Learned estimates of DFT results for known or invented materials.

Within ML-r2SCAN+rVV10, a-Ag$_{0.28}$Mo$_{0.2}$C$_{0.1}$H$_{0.42}$ (1.895 g/cc) (remark: a learned potential made the glass) is found to have a modulus of elasticity in tension of 79 GPa.

Within ML-r2SCAN+rVV10, a-Nb$_{0.48}$Ge$_{0.27}$S$_{0.25}$ (remark: a learned potential made the glass) is found to have a formation energy per atom of -0.5 eV per atom.